Surrogate-model predictions

Compound; System; Theory; Migration barrier [eV]
polar orthorhombic HfO2; migration of the cobalt interstitial, charge state -1; ML-r2SCAN meta-GGA; 1.17